Machine-learning estimates:

With ML-r2SCAN, we obtain for Ta3Y on amorphous ZrO2 (remark: a learned potential made the glass) an unrelaxed W_sep of 3.78 J/m².
Calculations on crystalline Mo3PbN4 on amorphous Al2O3, with 7 interfacial O atoms per nm² with ML-r2SCAN (remark: a learned potential made the glass) yield an unrelaxed W_sep of 2.62 J/m².
With ML-r2SCAN, we obtain for Zr3La on amorphous ZrO2 (remark: a learned potential made the glass) an unrelaxed W_sep of 3.61 J/m².
With ML-r2SCAN, we obtain for La3Bi on amorphous ZrO2 (remark: a learned potential made the glass) an unrelaxed W_sep of 3.44 J/m².
Calculations on largely disordered MgSr on amorphous ZrO2, with 4.5 interfacial O atoms per nm² with ML-r2SCAN (remark: a learned potential made the glass) yield an unrelaxed W_sep of 3.66 J/m².
With ML-r2SCAN, we obtain for Cu on amorphous HfSiO4 (remark: a learned potential made the glass) an unrelaxed W_sep of 0.69 J/m².
With ML-r2SCAN, we obtain for crystalline AlTa on amorphous ZrO2 (remark: a learned potential made the glass) an unrelaxed W_sep of 3.08 J/m².
With ML-r2SCAN, we obtain for largely disordered Zr3Rh on amorphous HfO2, with 2 interfacial O atoms per nm² (remark: a learned potential made the glass) an unrelaxed W_sep of 3.92 J/m².